Compound  Symmetry  System  Functional  Remark  Result
hexagonal cadmium selenide (10-10)/columbite-type magnesium niobate (110) interface, lattice match 2  -  -  ML-r²SCAN+rVV10 with HSE06 band edges  -  valence band step from MgNb₂O₆ to CdSe 2.4 eV
tetragonal intermetallic V₃WRu₂  P4/mmm  -  ML-GGA-PBEsol  -  electrical resistivity at 300 K 24 μΩ cm
Fm-3m Ca(111) on F-43m BN(111)B, fit 3  -  -  ML-r²SCAN+rVV10 with HSE06 band edges  this method failed a lab check  E_c − E_F at the interface 3.2 eV
monoclinic SnTiO₄ (tin titanium oxide)  P2₁  (10-1) facet  an ML model of the study of adsorption in HSE06 (starting from r²SCAN's structures)  -  F adsorption energy (HSE06) 1.2 eV